# Output of a DFT surrogate for known or invented materials

According to ML-r²SCAN, the Nb₂Se/Ge(110) contact has an interface energy of 0.5 J/m². According to ML-r2SCAN+rVV10, Ni₃P(100) deposited on WSe₂(0001) (remark: this method failed a lab check) has a work of separation of 1.0 J/m². According to ML-r2SCAN+rVV10, amorphous silicon-carbon-nitrogen-hydrogen (39 at.% Si, 43 at.% C, 12 at.% N and 6 at.% H, 2.098 g/cm3) (remark: a learned potential made the glass) has a Young's modulus of 144 GPa. According to ML-r²SCAN, amorphous silicon lanthanum magnesium aluminum oxynitride (La/(Si+La+Mg+Al) = 0.27, Mg/(Si+La+Mg+Al) = 0.17, Al/(Si+La+Mg+Al) = 0.13, N/(N+O) = 0.23) (remark: a learned potential made the glass) has a formation energy of -2.7 eV/atom. At the ML model of a dielectric-dependent hybrid + SOC level, a BiScO₃/LaₓBi₁₋ₓGaO₃ (x = 0.5) heterostructure (substrate: YGa₀.₂₅Lu₀.₇₅O₃(001)) (remark: this method failed a lab check) shows an electron barrier from the first layer into the second of 0.3 eV. At the ML-r²SCAN level, Ti₄Sc₇N₁₂ in C2/m shows a shear modulus of 164 GPa. According to ML-r2SCAN+rVV10, H₂₇PdC₂₆N₇O₁₃ in Cc has a mean electron effective mass of 14 m_e. According to ML-HSE06, TiMn₂F₈ in C2/m has an electronic permittivity of 2.5. According to ML-r2SCAN+rVV10, CsNa2SeF in P21/m has a predicted band gap of 2.9 eV. According to ML-r²SCAN, the (111̄) surface of Sn₂CoSr in P2₁/m has a surface energy of 0.7 J/m2. At the ML-r²SCAN level, a neutral missing iridium atom in Ga₃Ir₅ in Pbam (Ir-rich limit) shows a formation energy of 0.4 eV. At the ML-r2SCAN+rVV10 level, amorphous Ge37Te11Se52 (remark: a learned potential made the glass) shows a Young's modulus of 21 GPa.